These calculated values have been blurred a little, so none is exact

| compound | space group | case | method | remark | result |
|---|---|---|---|---|---|
| gallium nitride | - | (Si_Ga–Va_N) defect complex | approximate DFT-HSE06 | - | trap level E_t − E_v (1+/0) 3.1 eV |
| baddeleyite-type hafnium oxide | - | (Ti_Hf–Va_Hf) defect complex | approximate DFT-HSE06 | the host may rearrange around Ti_Hf–v_Hf(0); the host may rearrange around Ti_Hf–v_Hf(-1); Ti_Hf–v_Hf can rearrange into a lower defect | acceptor ionization energy (0/1−) 2.03 eV |
| monoclinic zirconia | - | (Mg_Zr–Y_Zr) defect complex | approximate DFT-HSE06 | the host may rearrange around Mg_Zr–Y_Zr(+1) | trap level E_t − E_v (1+/0) 0.81 eV |
| magnesium oxide | - | (Sc_Mg–Sc_Mg) defect complex | approximate DFT-HSE06 | - | trap level E_t − E_v (2+/1+) 4.95 eV |
| aluminum nitride | - | (Ga_Al–Va_Al) defect complex | approximate DFT-HSE06 | Ga_Al–v_Al can rearrange into a lower defect | trap level E_t − E_v (2−/3−) 2.74 eV |
| IGZO | #10 | (Sn_In–Va_Zn) defect complex, compositionally ordered alloy | approximate DFT-HSE06 | the host may rearrange around Sn_In–v_Zn(+1); Sn_In–v_Zn can rearrange into a lower defect | trap level E_t − E_v (1+/1−) 1.05 eV |
| rutile (titanium dioxide) | - | Va_O | approximate DFT-HSE06 | sensitive to the host's soft mode | trap level E_t − E_v (2+/1+) 3.51 eV |
| rutile germanium dioxide | #136 | (Va_O–Va_O) defect complex | approximate DFT-HSE06 | at or just beyond a band edge in HSE06 | trap level E_t − E_v (0/2−) 3.87 eV |
| 4H-silicon carbide | - | (N_C–N_C) defect complex | approximate DFT-HSE06 | N_C–N_C(+1) may not be converged | trap level E_t − E_v (1+/0) 3.45 eV |
| α-quartz silica | #154 | (Ge_Si–S_O) defect complex | approximate DFT-HSE06 | - | acceptor ionization energy (0/1−) 7.29 eV |
| CuAu-I ordered GaInAs₂ | #115 | (Te_As–Hᵢ) defect complex, compositionally ordered alloy | approximate DFT-HSE06 | the host may rearrange around Te_As–H_i(0) | trap level E_t − E_v (2+/0) 0.17 eV |
| wurtzite ZnO | P63mc | Cu on Zn's site next to S on O's site | approximate DFT-HSE06 | Cu_Zn–S_O(+4) may not be converged; Cu_Zn–S_O can rearrange into a lower defect | trap level E_t − E_v (4+/2+) 0.37 eV |
| HZO | #7 | (Al_Hf–Ga_Hf) defect complex, compositionally ordered alloy | approximate DFT-HSE06 | some electrons of Al_Hf–Ga_Hf(-4) may be the host's own; Al_Hf–Ga_Hf(-4) may not be converged | trap level E_t − E_v (2−/4−) 5.46 eV |
| germanium | - | (B_Ge–Va_Ge) defect complex | approximate DFT-HSE06 | - | acceptor ionization energy (0/1−) 0.11 eV |
| wurtzite beryllium oxide | #186 | (B_Be–Va_O) defect complex | approximate DFT-HSE06 | B_Be–v_O(-3) can rearrange into a lower defect; B_Be–v_O can rearrange into a lower defect | trap level E_t − E_v (1−/3−) 7.7 eV |
| β-gallium oxide | - | (C_O–Si_Ga) defect complex | approximate DFT-HSE06 | C_O–Si_Ga(+5) may not be converged | trap level E_t − E_v (5+/1+) 1.93 eV |